Machine-learning estimates, not calculations

When P substituting for Ge paired with Te on the Ge site in α-Ge is calculated with ML-HSE06, the binding energy for E_F pinned at mid-gap is -0.41 eV.